# A fitted model's guesses for real and hypothetical materials

Task: estimate the ML-r²SCAN+rVV10 with HSE06 band edges result for monoclinic BiVO4(010) on a cubic AlAs(110) substrate.
Answer: valence offset (film less substrate) -2.34 eV

Task: estimate the ML-r2SCAN meta-GGA result for Pd3CrIr2 (No. 65).
Answer: bulk modulus 226 GPa

Task: estimate the ML-r²SCAN+rVV10 result for the (10-11) surface of Cs5AgBi2 (No. 166) (from the bulk band edges).
Answer: ionization potential 2.04 eV

Task: estimate the ML-r2SCAN meta-GGA result for Li and Al on each other's sites in Li2HfAl (F-43m) (charge: 0).
Answer: energy to exchange two nearby atoms 0.63 eV

Task: estimate the ML-r2SCAN meta-GGA result for a dilute Zn solute in Ni (Fm-3m).
Answer: heat of solution from its element -0.38 eV

Task: estimate the ML-r2SCAN meta-GGA result for Cr4Ge2O (No. 139).
Answer: mean linear thermal expansion at 300 K 14.2 ppm/K

Q: What does ML-r²SCAN+rVV10 give for 1L antimonene on a CoSi2(110) electrode?
A: The unrelaxed work of separation is 1.36 J/m².

Task: estimate the ML-r²SCAN on a learned potential's paths result for Sr migration by the vacancy mechanism in Sr5Sb4O15 (P-3m1) (charge: 2, path: the easiest).
Answer: migration barrier 1.39 eV

Task: estimate the ML-r2SCAN meta-GGA result for the (10-12) surface of Mg6Ag3Hg (No. 194).
Answer: surface energy 0.86 J/m²

Task: estimate the ML-r2SCAN meta-GGA result for BaPbSi2O6 (No. 4).
Answer: hole mass 6.3 m_e

Task: estimate the ML-r²SCAN+rVV10 result for Mn3Zn3Sn2Ge3Rh5 (No. 1).
Answer: estimated band gap 0.00 eV

Task: estimate the ML-r²SCAN+rVV10 result for the (102) surface of Gd2Al3Co3Cl18 (No. 4).
Answer: surface energy 0.22 J/m²

Task: estimate the ML-r2SCAN meta-GGA result for TaCa2Fe3 (No. 123).
Answer: estimated band gap 0.00 eV

Task: estimate the ML-r²SCAN+rVV10 result for MgAlF5 (No. 20).
Answer: estimated band gap 7.71 eV

Q: What does ML-r2SCAN meta-GGA give for Sr2Pb2SO8 (No. 140)?
A: The estimated band gap is 3.27 eV.

Q: What does ML-HSE06 hybrid DFT give for NaIO2F2 (No. 63)?
A: The estimated band gap is 5.93 eV.